formula  symmetry  functional  mean sound speed [km/s]
Mg5UAl2AgPd5Au6  Immm  ML-r2SCAN meta-GGA  2.07
MgMn4Se8  F-43m  ML-r2SCAN meta-GGA  2.08
CsYMnSe$_3$  I4cm  ML-r2SCAN+rVV10  2.17
LaAuGa$_4$  P2$_1$/m  ML-r2SCAN meta-GGA  2.15